# Estimates from a network trained on simulations for possibly hypothetical materials (not calculations)

Al₀.₉Nb₀.₁O₁.₆/1L-WSe₂ heterojunction
functional: ML-r²SCAN with hybrid band edges
remark: a learned potential made the glass; this method failed a lab check
electron barrier: 1.01 eV

Al₀.₇Y₀.₃O₁.₅/1L-MoS₂ heterojunction
functional: ML-r²SCAN with hybrid band edges
remark: a learned potential made the glass; this method failed a lab check
electron barrier: 2.76 eV

Zr₀.₆La₀.₄O₁.₈/4H-SiC heterojunction
functional: ML-r²SCAN with hybrid band edges
remark: a learned potential made the glass; this method failed a lab check
electron barrier: 0.34 eV

La₀.₉Mg₀.₁O₁.₄₅/4H-SiC heterojunction
functional: ML-r²SCAN with hybrid band edges
remark: a learned potential made the glass; this method failed a lab check
electron barrier: 0.14 eV

Ta₀.₇Sn₀.₃O₂.₀₅/Ge heterojunction
functional: ML-r²SCAN with hybrid band edges
remark: a learned potential made the glass; this method failed a lab check
electron barrier: 1.52 eV

Ti₀.₈Zn₀.₂O₁.₈/GaN heterojunction
functional: ML-r²SCAN with hybrid band edges
remark: a learned potential made the glass; this method failed a lab check
electron barrier: 0.77 eV

Be₀.₆B₀.₄O₁.₂/GaN heterojunction
functional: ML-r²SCAN with hybrid band edges
remark: a learned potential made the glass; this method failed a lab check
electron barrier: 3.87 eV

InTaO₄/SiGe heterojunction
functional: ML-r²SCAN with hybrid band edges
remark: a learned potential made the glass; this method failed a lab check
electron barrier: 0.42 eV

amorphous Ga0.5Ti0.5O1.5N0.17 on Si
functional: ML-r²SCAN with hybrid band edges
remark: a learned potential made the glass; this method failed a lab check
electron barrier: 0.28 eV

HfN₀.₁₉O₁.₇₁/1L-MoS₂ heterojunction
functional: ML-r²SCAN with hybrid band edges
remark: a learned potential made the glass; this method failed a lab check
electron barrier: 2.22 eV

Ga₀.₇Dy₀.₃O₁.₅/InAs heterojunction
functional: ML-r²SCAN with hybrid band edges
remark: a learned potential made the glass; this method failed a lab check; 4f levels left out
electron barrier: 1.94 eV

Ge₀.₈Si₀.₂O₁.₇₁N₀.₁₉/GaN heterojunction
functional: ML-r²SCAN with hybrid band edges
remark: a learned potential made the glass; this method failed a lab check
electron barrier: 1.18 eV

Hf₀.₈Al₀.₂O₁.₃₈N₀.₃₅/InAs heterojunction
functional: ML-r²SCAN with hybrid band edges
remark: a learned potential made the glass; this method failed a lab check
electron barrier: 2.99 eV

HfN₀.₁₉Se₁.₇₁/4H-SiC heterojunction
functional: ML-r²SCAN with hybrid band edges
remark: a learned potential made the glass; this method failed a lab check
electron barrier: 0.31 eV

MgSiO₃/GaN heterojunction
functional: ML-r²SCAN with hybrid band edges
remark: a learned potential made the glass; this method failed a lab check
electron barrier: 3.03 eV

ErTaO₄/4H-SiC heterojunction
functional: ML-r²SCAN with hybrid band edges
remark: a learned potential made the glass; this method failed a lab check; 4f levels left out
electron barrier: 0.31 eV

Dy₀.₇Si₀.₃O₁.₆₅/4H-SiC heterojunction
functional: ML-r²SCAN with hybrid band edges
remark: a learned potential made the glass; this method failed a lab check; 4f levels left out
electron barrier: 1.00 eV

Ca₀.₄Sr₀.₆O/GaN heterojunction
functional: ML-r²SCAN with hybrid band edges
remark: a learned potential made the glass; this method failed a lab check
electron barrier: 1.02 eV

Si₀.₇Zr₀.₃O₁.₂₂N₀.₅₂/Si heterojunction
functional: ML-r²SCAN with hybrid band edges
remark: a learned potential made the glass; this method failed a lab check
electron barrier: 1.56 eV

B₀.₅Ga₀.₅O₀.₉₁N₀.₃₉/Ge heterojunction
functional: ML-r²SCAN with hybrid band edges
remark: a learned potential made the glass; this method failed a lab check
electron barrier: 2.16 eV

Be₀.₇Al₀.₃O₁.₅₉N₀.₁₈/4H-SiC heterojunction
functional: ML-r²SCAN with hybrid band edges
remark: a learned potential made the glass; this method failed a lab check
electron barrier: 1.44 eV

Ti₀.₂Zr₀.₈O₂/4H-SiC heterojunction
functional: ML-r²SCAN with hybrid band edges
remark: a learned potential made the glass; this method failed a lab check
electron barrier: 0.05 eV

Y₀.₉Hf₀.₁O₁.₅₅/SiGe heterojunction
functional: ML-r²SCAN with hybrid band edges, after melting in r²SCAN
remark: this method failed a lab check
electron barrier: 1.96 eV

amorphous HfTiO4 on Si
functional: ML-r²SCAN with hybrid band edges, after melting in r²SCAN
remark: this method failed a lab check
electron barrier: 0.50 eV

Y₀.₉Si₀.₁O₁.₅₅/1L-WSe₂ heterojunction
functional: ML-r²SCAN with hybrid band edges
remark: a learned potential made the glass; this method failed a lab check
electron barrier: 2.75 eV

B₀.₅Sn₀.₅O₁.₅N₀.₁₇/GaN heterojunction
functional: ML-r²SCAN with hybrid band edges
remark: a learned potential made the glass; this method failed a lab check
electron barrier: 0.60 eV

La₀.₆Ca₀.₄O₁.₃/4H-SiC heterojunction
functional: ML-r²SCAN with hybrid band edges
remark: a learned potential made the glass; this method failed a lab check
electron barrier: -0.27 eV

amorphous N0.7Nd0.3O2.2 on 4H-SiC
functional: ML-r²SCAN with hybrid band edges
remark: a learned potential made the glass; this method failed a lab check; 4f levels left out
electron barrier: 1.40 eV

Y₀.₆Hf₀.₄O₁.₇/4H-SiC heterojunction
functional: ML-r²SCAN with hybrid band edges
remark: a learned potential made the glass; this method failed a lab check
electron barrier: 0.36 eV

Al₀.₈B₀.₂O₁.₅/4H-SiC heterojunction
functional: ML-r²SCAN with hybrid band edges
remark: a learned potential made the glass; this method failed a lab check
electron barrier: 1.31 eV

Ba₀.₈Ge₀.₂O₁.₂/GaN heterojunction
functional: ML-r²SCAN with hybrid band edges
remark: a learned potential made the glass; this method failed a lab check
electron barrier: 1.10 eV

SiN₀.₃₆O₁.₄₅/GaAs heterojunction
functional: ML-r²SCAN with hybrid band edges
remark: a learned potential made the glass; this method failed a lab check
electron barrier: 3.52 eV